Crystal	Symmetry	Functional	RI
Ba3Zn2HgS6	I-42m	ML-HSE06	2.3